Estimates, from a fitted model

Columns: ML-estimated Knoop hardness [HV]; ML-estimated volume per atom [Å³]; ML-estimated formation enthalpy [eV/atom]; ML-estimated Debye temperature [K]
Li13Ge4, 259, 15.9, -0.36, 423
CeSb3, 194, 28, -0.75, 210
Ca0.3274Ti0.7286Fe1.839Mo0.105, 745, 14.4, -0.15, 392
LaPbI (P63mc, #186), 126, 35, -1.1, 140
MnCeAgS3, 212, 22, -1.4, 244
Ti0.16Al0.84N, 1886, 10.6, -1.6, 843
Al2Pd, 525, 16.7, -0.65, 356
YbFe2Ge10, 539, 17.2, -0.17, 342